# Surrogate-model predictions for real and hypothetical materials (not simulated directly)

[ML-r²SCAN+rVV10 with HSE06 band edges] fluorite CaF2(111)/cubic CsF(100) junction, lattice match 2: valence offset (film less substrate) = -1.6 eV
[ML-r²SCAN+rVV10 with HSE06 band edges] cubic PbSe(100)/tetragonal La2O2Te(103) junction: valence offset (film less substrate) = 0.3 eV
[ML-r²SCAN+rVV10 with HSE06 band edges] tetragonal MgF2(100)/c-BN(100) junction: valence offset (film less substrate) = -4.8 eV
[ML-r²SCAN+rVV10 with HSE06 band edges] chalcopyrite CuBS2(103)/wurtz-stannite Cu2CdSiSe4(110) junction: valence offset (film less substrate) = -0.3 eV
[ML-r²SCAN+rVV10 with HSE06 band edges] monoclinic NdS2(100)/hexagonal MoTe2(0001) junction (remark: 4f levels left out): valence offset (film less substrate) = -0.7 eV
[ML-r²SCAN+rVV10 with HSE06 band edges] tetragonal CuAlSe2(101)/SnSe(010) (Cmcm) junction: valence offset (film less substrate) = -0.9 eV
[ML-r²SCAN+rVV10 with HSE06 band edges] I41/amd ScVO4(101) on R-3c LaAlO3(01-12): valence offset (film less substrate) = -1.4 eV
[ML-r²SCAN+rVV10 with HSE06 band edges] orthorhombic ZnGeN2(010)/orthorhombic CaBr2(100) junction: valence offset (film less substrate) = 0.5 eV
[ML-r²SCAN+rVV10 with HSE06 band edges] P-31m InSiTe3(0001) on R-3m Sb2Te3(0001): valence offset (film less substrate) = -0.6 eV
[ML-r²SCAN+rVV10 with HSE06 band edges] rhombohedral SmSI(0001)/tetragonal YPO4(100) junction (remark: 4f levels left out): valence offset (film less substrate) = 2.1 eV
[ML-r²SCAN+rVV10 with HSE06 band edges] cubic GeTe(100)/orthorhombic InPO4(011) junction: valence offset (film less substrate) = 3.6 eV
[ML-r²SCAN+rVV10 with HSE06 band edges] orthorhombic LaScO3(001)/cubic Cu3NbSe4(110) junction: valence offset (film less substrate) = -1.6 eV
[ML-r²SCAN+rVV10 with HSE06 band edges] rhombohedral TlBiS2(01-12)/orthorhombic Si2CN4(100) junction: valence offset (film less substrate) = 1.7 eV
[ML-r²SCAN+rVV10 with HSE06 band edges] stannite Ag2ZnSnS4(001)/tetragonal AlGaAs2(001) [zincblende (100)] junction: valence offset (film less substrate) = -1.1 eV
[ML-r²SCAN+rVV10 with HSE06 band edges] cubic Li2Te(110)/trigonal SrMg2N2(10-11) junction: valence offset (film less substrate) = -0.6 eV
[ML-r²SCAN+rVV10 with HSE06 band edges] antifluorite Na2O(111)/cubic La2Hf2O7(110) junction: valence offset (film less substrate) = 1.2 eV
[ML-r²SCAN+rVV10 with HSE06 band edges] orthorhombic SrSnO3(010)/cubic InSb(110) junction: valence offset (film less substrate) = -3.0 eV
[ML-r²SCAN+rVV10 with HSE06 band edges] cubic RbF(100)/Ba3Mo2O9(01-12) (R-3c) junction: valence offset (film less substrate) = -1.6 eV
[ML-r²SCAN+rVV10 with HSE06 band edges] tetragonal BaMoO4(112)/rhombohedral RbHoS2(0001) junction (remark: 4f levels left out): valence offset (film less substrate) = -4.8 eV
[ML-r²SCAN+rVV10 with HSE06 band edges] cubic CaS(100)/trigonal La2O3(0001) junction, lattice match 2: valence offset (film less substrate) = 1.1 eV
[ML-r²SCAN+rVV10 with HSE06 band edges] cubic CdS(100)/zircon-type NbBO4(100) junction: valence offset (film less substrate) = 2.7 eV
[ML-r²SCAN+rVV10 with HSE06 band edges] monoclinic HgCdO2(100)/hexagonal WS2(0001) junction, lattice match 2: valence offset (film less substrate) = -0.8 eV
[ML-r²SCAN+rVV10 with HSE06 band edges] hexagonal CaAgAs(10-10)/rhombohedral GeTe(11-20) junction: valence offset (film less substrate) = 0.4 eV
[ML-r²SCAN+rVV10 with HSE06 band edges] rock-salt LiH(100)/hexagonal CdSe(10-10) junction: valence offset (film less substrate) = -0.4 eV
[ML-r²SCAN+rVV10 with HSE06 band edges] cubic antiperovskite Ca3PN(110)/cubic ZnSe(110) junction: valence offset (film less substrate) = 1.8 eV
[ML-r²SCAN+rVV10 with HSE06 band edges] orthorhombic LaCrO3(100)/cubic GeTe(100) junction: valence offset (film less substrate) = -2.8 eV
[ML-r²SCAN+rVV10 with HSE06 band edges] P3121 Te(10-10) on R-3 CaMgC2O6(10-11): valence offset (film less substrate) = 3.3 eV
[ML-r²SCAN+rVV10 with HSE06 band edges] rhombohedral LaAlO3(10-14)/cubic AlAs(110) junction: valence offset (film less substrate) = -3.7 eV
[ML-r²SCAN+rVV10 with HSE06 band edges] orthorhombic Na2PtO2(001)/tetragonal HfO2(001) junction: valence offset (film less substrate) = 4.2 eV
[ML-r²SCAN+rVV10 with HSE06 band edges] Pna21 BiInO3(010) on I-42d AgGaSe2(101): valence offset (film less substrate) = -1.5 eV
[ML-r²SCAN+rVV10 with HSE06 band edges] C2/m Sc2Si2O7(010) on P42/m PdS(001): valence offset (film less substrate) = -2.1 eV
[ML-r²SCAN+rVV10 with HSE06 band edges] rhombohedral CuInO2(01-12)/cubic Si(100) junction, lattice match 2: valence offset (film less substrate) = -1.0 eV